Machine-learning estimates, not calculations

Compound & System & Functional & E_B (neutral) [eV] \\
\hline
ceria (CeO2) & Sc in place of one Ce atom paired with a Li interstitial & ML-estimated HSE06 & 3.36 \\